Calculated results with some random noise added

crystal & space group & system & theory & remark & result \\
\hline
4H-SiC & - & complex formed by vanadium substituting for silicon and silicon on the carbon site & approximate HSE06 & - & (2+/3+) defect level above the top of the valence band 0.15 eV \\
wurtzite AlN & P63mc & Y_Al-Zn_Al pair & approximate HSE06 & - & location of ε(+1/0) above the valence band edge 0.51 eV \\
InGaZnO4 & P2/m & oxygen interstitial beside tin substituting for indium, an ordered alloy & approximate HSE06 & Sn_In–O_i(-1) is lower with its parts further apart & thermodynamic +1/-1 level above the valence band 2.86 eV \\
rock-salt MgO & - & complex of a single Ga atom replacing Mg and the Ga-on-Mg substitution at nearest-neighbour separation & approximate HSE06 & - & ε(+2/0) − E_V 5.52 eV \\
corundum (Al2O3) & - & Hf_Al substitutional defect in the first coordination shell of one La atom in place of a host Al atom & approximate HSE06 & - & ε(+2/+1) referenced to the valence band edge -0.11 eV \\
alpha-SnO & P4/nmm & H atom at an interstitial site & approximate HSE06 & at or just beyond a band edge in HSE06 & transition level above valence band (+1/-1) 0.61 eV \\
bixbyite In2O3 & - & N on the O site & approximate HSE06 & - & E(0/-1) − E_VBM 1.76 eV \\
bixbyite Y2O3 & - & N occupying one O site and substitutional Si on the Y site side by side & approximate HSE06 & - & transition level above valence band (0/-2) 4.49 eV \\
monoclinic ZrO2 & - & Ta on Zr's site next to a vacancy of Zr & approximate HSE06 & the host may rearrange around Ta_Zr–v_Zr(+1); the host may rearrange around Ta_Zr–v_Zr(0) & transition level above valence band (+1/0) 2.14 eV \\
hafnon, HfSiO4 & - & Al at a site normally held by Si paired with a single P atom replacing Si at nearest-neighbour distance & approximate HSE06 & - & thermodynamic +1/0 level above the valence band 0.3 eV \\
α-quartz SiO2 & - & P on Si's site next to a vacancy of O & approximate HSE06 & - & 0/-1 ionization level above the VBM 6.19 eV \\
polar orthorhombic HfO2 & - & substitutional In on the Hf sublattice & approximate HSE06 & the host may rearrange around In_Hf(+1) & transition level for +1/0 relative to the VBM 0.16 eV \\